Surrogate-model predictions

Task: estimate the ML-estimated HSE06 result for an empty Al lattice site with substitutional Ta on the Al site as its nearest neighbour in wurtzite AlN.
Answer: reaction energy gain for Ta_Al(+2) + v_Al(-3) → Ta_Al–v_Al(-1) 3.64 eV

Q: What does ML-predicted HSE06 give for Na in place of one Si atom paired with W at a Si site in sinoite (Si2N2O)?
A: The fixed-charge binding energy (q = +2) is 1.01 eV.

Q: What does ML-predicted HSE06 give for substitutional Ti on the Ga site directly beside an interstitial H atom in β-Ga2O3?
A: The binding energy at E_F = the conduction band's bottom is 0.02 eV.

Q: What does ML-predicted HSE06 give for the Ba_Ge-Si_O complex in rutile GeO2 in P42/mnm?
A: The binding energy (positive if they attract) (Fermi level at the valence band's top) is 3.15 eV.

Task: estimate the estimated HSE06 result for Be on the Si site next to a Cl atom at an interstitial site in diamond cubic Si in Fd-3m.
Answer: binding energy (positive if they attract) (Be_Si(-2) + Cl_i(+1) → Be_Si–Cl_i(-1)) 1.55 eV

Task: estimate the ML-estimated HSE06 result for a complex of a P_O substitution and a H_i interstitial in HfZrO4 in Pc (an ordered alloy).
Answer: binding energy (positive if they attract) (P_O(+5) + H_i(+1) → P_O–H_i(+6)) -0.25 eV

Task: estimate the estimated HSE06 result for the P_Ga-S_As complex in zinc-blende GaAs in F-43m.
Answer: equilibrium binding energy at mid-gap 0.44 eV

Q: What does estimated HSE06 give for the Ag_B-Fe_i pair in c-BN?
A: The binding energy evaluated at the conduction band's bottom is 0.8 eV.

Task: estimate the surrogate HSE06 result for the As-on-S substitution adjacent to a single Co interstitial in zinc-blende ZnS.
Answer: binding energy (positive if they attract) (Fermi level at the valence band's top) 0.21 eV

Q: What does ML-predicted HSE06 give for one Be atom in place of a host Si atom with the H_i defect as its nearest neighbour in 3C-SiC?
A: The complex binding energy, Be_Si(-1) + H_i(+1) → Be_Si–H_i(0) is 2.07 eV.

Task: estimate the surrogate HSE06 result for a complex of an interstitial vanadium atom and a beryllium dopant on a silicon site in hafnon (HfSiO4).
Answer: association energy (positive if bound) for Fermi level at the valence band maximum 1.15 eV

Task: estimate the ML-estimated HSE06 result for an O atom at an interstitial site beside C on the N site in wurtzite GaN.
Answer: binding energy of the complex formed via C_N(0) + O_i(+1) → C_N–O_i(+1) 1.97 eV

Q: What does ML-predicted HSE06 give for interstitial Cr next to interstitial Zn in wurtzite ZnO?
A: The energy lowering upon pairing, Cr_i(+2) + Zn_i(+2) → Cr_i–Zn_i(+4) is -1.35 eV.

Q: What does estimated HSE06 give for interstitial Ga beside a Be_i interstitial in InGaZnO4 in P2/m (an ordered alloy)?
A: The binding energy (Fermi level at mid-gap) is -1.61 eV.

Task: estimate the ML-predicted HSE06 result for the K_i-O_i complex in alpha-quartz SiO2.
Answer: charge-neutral pair binding energy 5.04 eV

Q: What does surrogate HSE06 give for a missing Ge atom paired with a Mn interstitial in diamond-cubic Ge in Fd-3m?
A: The energy gain upon v_Ge(-1) + Mn_i(+1) → v_Ge–Mn_i(0) is 2.44 eV.

Q: What does surrogate HSE06 give for Cd on Sr's site next to Ta on Ti's site in tetragonal SrTiO3?
A: The equilibrium binding energy at the conduction band's bottom is -0.04 eV.

Task: estimate the ML-estimated HSE06 result for As on Mo's site next to Ni on Mo's site in 2H-MoS2 in P63/mmc.
Answer: neutral complex dissociation energy 0.27 eV

Task: estimate the ML-HSE06 result for the Sn_Sc substitutional defect adjacent to Ni occupying one Sc site in bixbyite Sc2O3.
Answer: binding energy (positive if they attract) (between neutral defects) 3.66 eV

Task: estimate the estimated HSE06 result for the first-neighbour pair formed by a single Sn vacancy and the Li_i defect in rutile SnO2.
Answer: binding energy of the -2 complex 3.06 eV

Q: What does ML-predicted HSE06 give for In on Ga's site next to Zn on Ga's site in zinc-blende GaP?
A: The fixed-charge binding energy (q = -1) is 0.01 eV.

Task: estimate the surrogate HSE06 result for the first-neighbour pair formed by one Na atom in place of a host In atom and one F atom in place of a host O atom in bixbyite In2O3.
Answer: binding energy (attraction positive) for F_O(+1) + Na_In(-1) → F_O–Na_In(0) 1.09 eV

Task: estimate the ML-estimated HSE06 result for a C interstitial beside Be on the Zr site in m-ZrO2.
Answer: energy lowering upon pairing, Be_Zr(-2) + C_i(+1) → Be_Zr–C_i(-1) 2.38 eV

Q: What does estimated HSE06 hybrid DFT give for a Mo-for-Al substitution complexed with vanadium in an interstitial position in theta-aluminum(III) oxide?
A: The binding energy for (Mo_Al-vanadiumᵢ)²⁻ formed from Mo_Al¹⁻ + vanadiumᵢ¹⁻ (positive = bound) is 1.81 eV.